Machine-learning estimates for materials that may not exist (not calculations)

When amorphous Se71As18Ge11 is calculated with ML-r2SCAN+D3 (remark: a learned potential made the glass), the formation energy per atom (ΔEf) is -0.06 eV atom⁻¹. When Ni3IrCd3 (space group Fd-3m) is calculated with ML-DFT (r2SCAN), the bulk elastic modulus is 143 GPa. We ran ML-r2SCAN and r2SCAN+rVV10 on Li3Rh2NpSe6 (space group C2/m) and found that its high-frequency relative permittivity is 11.8. We ran ML-r2SCAN+rVV10 on a (011) slab of Cu2ZnIn2S5 (space group C222) and found that its ionization energy is 5.32 eV. We ran ML-DFT (r2SCAN) on the (112) surface of In2SbP (space group P-4m2) and found that its surface energy per unit area is 0.50 J/m². We ran ML-r2SCAN with HSE06 band edges on Si on B's site in BAs (space group F-43m) (in the growth that favours it most) (remark: further charges may be stable) and found that its formation energy for EF in the middle of the band gap is 1.81 eV. We ran ML-r2SCAN+rVV10 on amorphous In61Zr20Hf19 oxide (remark: a learned potential made the glass) and found that its formation energy per atom (E_form) is -2.59 eV atom⁻¹. We ran ML-DFT (r2SCAN) on Al3AgIr2O12 (space group P4/m) and found that its intraband plasma frequency is 1.28 eV. When the RuAl(110)/Nb2O5(110) interface is calculated with ML-r2SCAN+rVV10 (remark: this method failed a lab check), the reversible work per unit area to separate the interface into two free surfaces is 1.33 J/m². We ran ML-DFT (r2SCAN) on CaP6N12H4 (space group Cmcm) and found that its εs is 8.1. When PdSn(BO3)2 (space group P-1) is calculated with ML-DFT (r2SCAN), the predicted energy band gap is 1.50 eV. When β-Ga2O3(010) with an Y3Si5 overlayer is calculated with ML-r2SCAN with HSE06 band edges (remark: this method failed a lab check), the barrier height ΦBn is 0.04 eV. When SrHf(VO4)2 (space group C2/c) is calculated with ML-DFT (r2SCAN), the εs is 12.5. We ran ML-r2SCAN+rVV10 on a R32 Ni3Se2(10-11)/Fm-3m GeTe(100) junction, coincidence cell 3 (remark: this method failed a lab check) and found that its work per unit area to separate the interface into two free surfaces is 0.71 J/m². We ran ML-HSEsol on LaZrFe2F13 (space group Pna2_1) and found that its formation enthalpy is -3.42 eV atom⁻¹. We ran ML-r2SCANh on RaSrW2O2N4 (space group Pc) and found that its high-frequency relative permittivity is 6.63. When Ca and Cd on each other's sites in CaCd2P2 (space group I4/mmm) (charge: 0) is calculated with ML-DFT (r2SCAN), the formation energy of a pair of neighbouring anti-site defects is 1.45 eV. When perovskite YScO3 is calculated with ML-r2SCAN, quasi-harmonic to first order, the mean linear thermal expansion coefficient at room temperature from r2SCAN is 7.6 ×10⁻⁶ K⁻¹. We ran ML-DFT (PBEsol) on the (31-2) surface of Ti2GaAl4Bi (space group C2/m) and found that its surface energy per unit area is 1.12 J/m². When Si(100) with a PdSn3 overlayer, with segregated Sb is calculated with ML-DFT (r2SCAN), the interfacial energy σ is 0.68 J/m². We ran ML-DFT (r2SCAN) on a (111) slab of Ca5Tl2Bi (space group I4/mcm) and found that its work function Φ is 2.94 eV. When a Fd-3m C(100)/Fm-3m TaC(100) junction is calculated with ML-r2SCAN+rVV10 (remark: this method failed a lab check), the work per unit area to separate the interface into two free surfaces is 3.50 J/m². We ran ML-hybrid DFT (HSE06) on the N vacancy in BaSi2S2N2 (space group Pbcn) (remark: further charges may be stable) and found that its trap level Et − Ev (0/-) is 3.21 eV. When NaFe4Pt2 (space group P42/mnm) is calculated with ML-DFT (r2SCAN), the predicted energy band gap is 0.00 eV. When BaTiO3/NaSbO3, coherently strained to (001)-oriented SrHf0.5Ge0.5O3 is calculated with an ML model of a dielectric-dependent hybrid with spin–orbit coupling (remark: this method failed a lab check), the Ec(NaSbO3) - Ec(BaTiO3) is -1.12 eV. We ran ML-r2SCAN+rVV10 on amorphous Te58Sn22Se20 (remark: a learned potential made the glass) and found that its formation energy per atom (E_form) is -0.05 eV atom⁻¹. We ran ML-r2SCAN+U on the (100) surface of SrCoF4 (space group Cmc21) and found that its surface energy per unit area is 0.61 J/m². When KCuHf2Se5 (space group Cmcm) is calculated with ML-hybrid DFT (HSE06), the predicted energy band gap is 1.22 eV. When a Pm substitutional on Ba in BaTiO3 (space group C222_1) (under the most favorable growth conditions for the defect) is calculated with ML-r2SCAN with HSE06 band edges (remark: further charges may be stable), the formation energy for EF in the middle of the band gap is -1.38 eV. When Cs8Ge4Te13S6 (space group P-1) is calculated with ML-HSE06+D3, the predicted energy band gap is 1.80 eV. We ran ML-hybrid DFT (HSE06) on In2Fe3S8 (space group Pbam) and found that its predicted energy band gap is 0.94 eV. When NiTeO2 (space group R-3m) is calculated with ML-hybrid DFT (HSE06), the predicted energy band gap is 0.00 eV.